ML-r2SCAN, quasi-harmonic to first order gives molybdenum monocarbide (Fm$\bar{3}$m) a mean linear thermal expansion coefficient at 300 K from r2SCAN of 8.0 ppm/°C.
ML-r2SCAN, quasi-harmonic to first order predicts that AlOV$_2$ (P6$_3$/mmc) has a mean linear thermal expansion coefficient at 300 K from r2SCAN of 9.3 ppm/°C.
ML-r2SCAN+U predicts that Mo$_2$NiO$_7$ (Pc) has a direction-averaged coefficient of linear thermal expansion (CLTE) at 300 K of 10.3 ppm/°C.
ML-DFT (r2SCAN) gives B$_6$Ru$_{21}$W$_2$ (Fm$\bar{3}$m) a direction-averaged coefficient of linear thermal expansion (CLTE) at 300 K of 7.1 ppm/°C.
ML-r2SCAN+rVV10, quasi-harmonic to first order gives Ca4SnSe2S3 (R-3m) a mean linear thermal expansion coefficient at 300 K from r2SCAN of 15.0 ppm/°C.
ML-r2SCAN, quasi-harmonic to first order predicts that palladium monosilicide (P6$_3$/mmc) has a mean linear thermal expansion coefficient at 300 K from r2SCAN of 11.3 ppm/°C.
ML-DFT (r2SCAN) gives Bi$_3$Ga$_3$O$_{21}$Sb$_4$W$_2$ (P$\bar{1}$) a direction-averaged coefficient of linear thermal expansion (CLTE) at 300 K of 7.8 ppm/°C.
ML-DFT (r2SCAN) predicts that O$_{32}$Rh$_9$Ru$_4$V$_3$ (Immm) has a direction-averaged coefficient of linear thermal expansion (CLTE) at 300 K of 5.0 ppm/°C.